Estimated by a model fitted to DFT

At the estimated r2SCAN+rVV10 level, Fm-3m Al(110) on Pnnm RuSb2(110) (remark: this method failed a lab check: work of separation) shows a work of separation of 1.5 J/m².
At the estimated r2SCAN+rVV10 level, a cubic Co2FeAl(110)/orthorhombic CsPbBr3(010) junction (remark: this method failed a lab check: work of separation) shows a work of separation of 1 J/m².
At the estimated r2SCAN+rVV10 level, P21/m HfSe3(001) on I41/a BaWO4(001) shows a work of separation of 0.3 J/m².
According to estimated r2SCAN+rVV10, a cubic LaPt2(110)/hexagonal Mo2GaC(10-12) junction has a work of separation of 2.7 J/m².
According to estimated r2SCAN+rVV10, Pm-3m LaZn(100) on Fm-3m Ag(111) has a work of separation of 2.1 J/m².
According to estimated r2SCAN+rVV10, a tetragonal TiAl(001)/cubic ZnSe(110) junction (remark: this method failed a lab check: work of separation) has a work of separation of 2.7 J/m².
According to estimated r2SCAN+rVV10, a rhombohedral PtCoO2(01-12)/monoclinic TlAsS2(001) junction (remark: this method failed a lab check: work of separation) has a work of separation of 0.9 J/m².
At the estimated r2SCAN+rVV10 level, a trigonal PtSe2(0001)/hexagonal ZrB2(10-11) junction shows a work of separation of 1.2 J/m².